Output of a DFT surrogate for real and hypothetical materials (not first-principles results):

## Fe4As2O9 (P-3c1)
ML-r2SCAN results
mean field temperature: 597 K